Q: What does ML-r²SCAN give for Y$_{12}$Fe$_{6}$Zn (space group Im-3, No. 204)?
A: The DOS spin polarization at E$_{F}$ is -23 %.

Task: estimate the ML-r2SCAN+rVV10 result for Y$_{3}$Al$_{2}$Zn$_{4}$Ag$_{6}$Rh$_{5}$ (space group P4/nmm, No. 129).
Answer: R(450 nm) 51.0 %

Task: estimate the ML-r²SCAN result for SnBiPWO8 (space group P21) (at 300 K).
Answer: median mean free path of heat-carrying phonons 5.9 nm

Task: estimate the ML-r2SCAN shifted to the HSE06 gap + spin-orbit coupling result for Bi$_{2}$La$_{8}$O$_{15}$ (space group P-1, No. 2).
Answer: refractive index n (λ → ∞) 2.07

Q: What does ML-r²SCAN give for Y$_{3}$Pd$_{4}$Nb$_{7}$ (space group C2/m, No. 12)?
A: The imaginary part of the dielectric constant due to interband transitions at 1.5 eV is 32.5.

Task: estimate the ML-r²SCAN result for CoRhP (space group P4/nmm, No. 129).
Answer: r.m.s. Fermi speed 2.65 ×10⁵ m/s

Q: What does ML-r²SCAN give for LaNi$_{2}$GePd$_{2}$ (space group Amm2, No. 38)?
A: The imaginary part of the dielectric constant due to interband transitions at 1 eV is 38.7.

Task: estimate the ML-r2SCAN+rVV10 with HSE06 band edges result for a $\mathrm{Li_{Hg}}$ center in ordered Mg$_{0.25}$Hg$_{0.25}$Cd$_{0.5}$Se (space group I-42m, No. 121) (growth conditions giving the lowest defect formation energy) (remark: further charges may be stable).
Answer: E$_{f}$(q = -1, E$_{F}$ = E$_{VBM}$) 1.18 eV